Surrogate-model predictions

ML-r²SCAN+rVV10 predicts that I4/mmm TaNi2(112) on a Pm-3m Pd3Sn(100) substrate has a work of separation of 4.54 J m⁻².

ML-r²SCAN+rVV10 gives Im-3m W(100) on a F-43m AlP(110) substrate (remark: this method failed a lab check: work of separation) a work of separation of 3.53 J m⁻².

ML-r²SCAN+rVV10 predicts that I4/mmm Ca4As2O(001) on a Fm-3m MnS(100) substrate has a work of separation of 0.73 J m⁻².

ML-r²SCAN+rVV10 predicts that I4/mmm In(001) on Pnnm PtGe2(110) has a work of separation of 1.29 J m⁻².